Estimates, from a fitted model

Columns: ML-estimated fundamental band gap [eV]; ML-estimated linear thermal expansion coefficient [10⁻⁶ K⁻¹]; ML-estimated volume per atom [Å³ per atom]
Sr7Ti2Te3O20 = 3.69 11 12.87
NiS0.4O0.6 = 1.37 13 11.10
Sr3Si0.92Ge0.08O (Pnma, no. 62) = 0.81 14 25.7
Cs2S0.97Se0.03Br6 = 2.14 41 34.0
Yb0.9Nb0.1Te = 1.22 15 31.3
Mg4Cu3O7 = 1.75 12 9.67
K2Ca3(P2O7)2 = 7.17 17 14.25
Rb1.7Cs0.3TeSe3 = 1.71 32 36.2
Li2SiCl6 = 6.77 34 21.8
Cs0.5K1.5W2P2O11 = 2.45 11 15.23
AgLaSe2O6 = 3.92 17 15.67
As0.01S3Sb1.99 = 1.72 19 24.4
SrLaAgSe3 (Pnma, no. 62) = 2.24 14 26.9
Cd(ScO2)2 = 4.60 7.0 12.75
TlSbP2S6 = 2.30 18 24.4
potassium thiogallate (KGaS2) = 3.65 20 24.9